Predictions of a model fitted to DFT for known or invented materials

[ML-r²SCAN] Al4Sc5Zn in P4/mmm, no. 123: colour CIELAB (L*) = 81
[ML-r²SCAN] NiPt2Zr3 in P4mm, no. 99: colour CIELAB (L*) = 78
[ML-r2SCAN+rVV10] BiNi2Te2 in P4_1, no. 76: colour CIELAB (L*) = 79
[ML-r²SCAN] Mn4P12Y in Im-3, no. 204: colour CIELAB (L*) = 74
[ML-r²SCAN] AlMg3 in C2/m, no. 12: colour CIELAB (L*) = 95
[ML-r²SCAN] GeMg2Rh5Si2 in P4/mbm, no. 127: colour CIELAB (L*) = 76
[ML-r2SCAN+rVV10] La8NP3Te4 in R-3m, no. 166: colour CIELAB (L*) = 57
[ML-r2SCAN+rVV10] Bi5Sc6Te in C2/m, no. 12: colour CIELAB (L*) = 72
[ML-r²SCAN] AgGaScSn in P2/m, no. 10: colour CIELAB (L*) = 83
[ML-r²SCAN] Be2Pt3Zn in P4/mmm, no. 123: colour CIELAB (L*) = 79
[ML-r²SCAN] Pd2PtSc4Y in R-3m, no. 166: colour CIELAB (L*) = 75
[ML-r²SCAN] BCa2Ge4Pd3 in P-4m2, no. 115: colour CIELAB (L*) = 80
[ML-r²SCAN] As2IrSr in R-3m, no. 166: colour CIELAB (L*) = 69
[ML-r²SCAN] Mg2Ni3Si in Amm2, no. 38: colour CIELAB (L*) = 80
[ML-r²SCAN] Ca4GaLi4Sn6 in P4/nmm, no. 129: colour CIELAB (L*) = 77
[ML-r²SCAN] Ni4Os4Te in P4_2/n, no. 86: colour CIELAB (L*) = 83
[ML-r²SCAN] Ta13V3 in Amm2, no. 38: colour CIELAB (L*) = 72
[ML-r²SCAN] Ca4La11Zn12 in P-4m2, no. 115: colour CIELAB (L*) = 84
[ML-r2SCAN+rVV10] Sn6Nb5Se16 in C2: colour CIELAB (L*) = 69
[ML-r²SCAN] IrRh2Zn5 in I4/mmm, no. 139: colour CIELAB (L*) = 80
[ML-r²SCAN] CaIr2Zn9 in I4_1/amd, no. 141: colour CIELAB (L*) = 81
[ML-r²SCAN] BaScZr2 in Pmma, no. 51: colour CIELAB (L*) = 79
[ML-r²SCAN] LaPd6S2 in I4mm, no. 107: colour CIELAB (L*) = 73
[ML-r²SCAN] HfNi5P in P4/mmm, no. 123: colour CIELAB (L*) = 80